Estimates for ideal, clean interfaces

| Crystal | Functional | Remark | Result |
|---|---|---|---|
| orthorhombic SrHfO3(001) on orthorhombic BaPbO3(001) | ML-r2SCAN+rVV10 | - | work of interfacial separation 2.77 J/m² |
| Fm-3m Ag(111) on P63/mmc MnTe(10-10) | ML-r2SCAN+rVV10 | this method failed a lab check: work of separation | work of interfacial separation 0.79 J/m² |
| trigonal HfTe2(0001) on trigonal La2O3(0001) | ML-r2SCAN+rVV10 | this method failed a lab check: work of separation | work of interfacial separation 0.47 J/m² |
| cubic PbF2(110) on cubic CuI(110) | ML-r2SCAN+rVV10 | - | work of interfacial separation 0.42 J/m² |
| Mo(110)/TiSi-terminated Ti5Si3(0001) interface | ML-r2SCAN+rVV10 | this method has passed no lab check, and failed one on pairs that react | work of separation (WoS) 4.5 J/m² |
| tetragonal Zr2Ni(110) on hexagonal BaAgP(0001) | ML-r2SCAN+rVV10 | this method failed a lab check: work of separation | work of interfacial separation 1.4 J/m² |
| orthorhombic Cu3Sn(100) on trigonal Ta2C(0001) | ML-r2SCAN+rVV10 | - | work of interfacial separation 3.77 J/m² |
| cubic Ca(111) on cubic HfRu(111) | ML-r2SCAN+rVV10 | - | work of interfacial separation 2.6 J/m² |
| orthorhombic ScAlO3(100) on monoclinic MgWO4(110) | ML-r2SCAN+rVV10 | - | work of interfacial separation 1.58 J/m² |
| tetragonal MoB(001) on TiSi2(111) [Fddd] | ML-r2SCAN+rVV10 | - | work of interfacial separation 3.29 J/m² |
| P63/mmc MoSe2(0001) on Fm-3m RbI(100) | ML-r2SCAN+rVV10 | - | work of interfacial separation 0.24 J/m² |
| tetragonal NbAs(001) on orthorhombic SrNb6O16(010) | ML-r2SCAN+rVV10 | this method failed a lab check: work of separation | work of interfacial separation 2.91 J/m² |
| cubic Ca(100) on hexagonal AuSn(0001) | ML-r2SCAN+rVV10 | - | work of interfacial separation 2.9 J/m² |
| Zn(0001)/NiGe(011) interface | ML-r2SCAN+rVV10 | this method has passed no lab check, and failed one on pairs that react | work of separation (WoS) 1.57 J/m² |
| cubic SrMg(110) on cubic Co2MnGe(110) | ML-r2SCAN+rVV10 | - | work of interfacial separation 2.48 J/m² |
| P-3m1 Ti2O(10-10) on P63/m Sr3GaN3(0001) | ML-r2SCAN+rVV10 | this method failed a lab check: work of separation | work of interfacial separation 3.11 J/m² |
| cubic LaPt2(100) on cubic TiC(100) | ML-r2SCAN+rVV10 | - | work of interfacial separation 2.29 J/m² |
| Im-3m Nb(100) on P4/mmm Ba2Nb5O9(001) | ML-r2SCAN+rVV10 | - | work of interfacial separation 2.43 J/m² |
| trigonal MgBr2(0001) on cubic KI(110) | ML-r2SCAN+rVV10 | - | work of interfacial separation 0.15 J/m² |
| cubic YZn(110) on orthorhombic PbCl2(001) | ML-r2SCAN+rVV10 | this method failed a lab check: work of separation | work of interfacial separation 1.31 J/m² |
| cubic CuAu3(110) on rhombohedral PtCoO2(01-12) | ML-r2SCAN+rVV10 | - | work of interfacial separation 1.73 J/m² |
| cubic Pb(111) on tetragonal Mo3B2(110) | ML-r2SCAN+rVV10 | - | work of interfacial separation 2.6 J/m² |
| Fm-3m VN(100) on P4/nmm TaMoN(001) | ML-r2SCAN+rVV10 | - | work of interfacial separation 1.45 J/m² |
| cubic Cu(110) on monoclinic ScTaO4(010) | ML-r2SCAN+rVV10 | this method failed a lab check: work of separation | work of interfacial separation 1.03 J/m² |